Calculated results with some random noise added

- α-quartz SiO2, Mg_Si-Cu_i pair: approximate HSE06 (remark: the host may rearrange around Mg_Si–Cu_i(-3); Mg_Si–Cu_i(-3) may not be converged; Mg_Si–Cu_i can rearrange into a lower defect) thermodynamic -1/-3 level above the valence band 7.47 eV
- monoclinic HfO2, nearest-neighbor pair of tin on the hafnium site and nitrogen at an oxygen site: approximate HSE06 location of ε(+4/+2) above the valence band edge 0.91 eV
- 4H-SiC, Be-on-Si substitution next to one F atom in an interstitial position: approximate HSE06 (remark: the host may rearrange around Be_Si–F_i(+1); Be_Si–F_i can rearrange into a lower defect) +1/0 transition level relative to the CBM (downward) 2.89 eV
- crystalline InGaZnO4, with Ga and Zn ordered in rows, F interstitial immediately neighbouring Sn occupying one Ga site: approximate HSE06 (remark: F_i can rearrange into a lower defect) binding energy associated with Sn_Ga(+1) + F_i(0) → Sn_Ga–F_i(+1) 0.72 eV
- silicon, interstitial C next to interstitial H: approximate HSE06 +1/0 level below the conduction band minimum 0.58 eV
- beta-Ga2O3 [C2/m], Be on Ga's site next to C on O's site: approximate HSE06 energy lowering upon pairing, Be_Ga(-1) + C_O(+4) → Be_Ga–C_O(+3) 2.3 eV
- wurtzite GaN, Cd on Ga's site next to Mn on Ga's site: approximate HSE06 +1/0 level relative to the VBM 0.66 eV
- wurtzite AlN [P63mc], Y occupying one Al site and C on the N sublattice side by side: approximate HSE06 defect-pair binding energy for C_N(-1) + Y_Al(0) → C_N–Y_Al(-1) 0.1 eV
- bulk 2H-WSe2, Ca(i) carrying total charge +2: approximate HSE06 (remark: r2SCAN's barrier changed by -0.26 eV from the smaller supercell to the larger, so it may not be converged in the cell's size) migration barrier (within the (0 0 1) plane) 1.83 eV
- BN [F-43m], V_B vacancy paired with a H atom at an interstitial site: approximate HSE06 association energy for v_B(0) + H_i(+1) → v_B–H_i(+1) 3.79 eV
- HfSiO4 [I41/amd], substitutional Si on the Hf site immediately neighbouring one La atom in place of a host Hf atom: approximate HSE06 (remark: the host may rearrange around La_Hf–Si_Hf(+1)) binding energy of the pair in charge state +1 0.68 eV
- Si3N4 [P63/m], +2 state of Ge on interstitial sites, β-phase: approximate HSE06 migration energy (along [0 0 1]) 0 eV
- rutile SnO2, N_O-Sb_Sn complex: approximate HSE06 binding energy with pair and constituents neutral 0.85 eV
- 2H-WS2, W monovacancy directly beside Mo on the W sublattice: approximate HSE06 (remark: Mo_W–v_W(-3) may not be converged) -2/-3 transition level relative to the CBM (downward) 0.19 eV
- monoclinic ZrO2, empty Zr lattice site paired with Nb occupying one Zr site at nearest-neighbour distance: approximate HSE06 (remark: v_Zr can rearrange into a lower defect) binding energy (positive if they attract) (Nb_Zr(0) + v_Zr(-4) → Nb_Zr–v_Zr(-4)) -0.18 eV
- α-Al2O3 [R-3c], Zn substituting for Al next to a missing O atom: approximate HSE06 energy released by the reaction Zn_Al(-1) + v_O(+1) → Zn_Al–v_O(0) 1.54 eV